Estimates, from a fitted model

# ML-estimated refractive index; ML-estimated Debye temperature θ_D [K]; ML-estimated room-temperature thermal conductivity [W/(m K)]
CuSrF5 is 1.5 305 1.84